# Learned estimates of DFT results for materials that may not exist (not calculations)

| crystal | theory | band offset VBM(SrTiO$_3$) − VBM(Ba$_3$In$_2$O$_6$) [eV] |
|---|---|---|
| Pm-3m SrTiO3(110) on I4/mmm Ba3In2O6(001) | ML-r2SCAN+rVV10 with HSE06 band edges | -1.0 |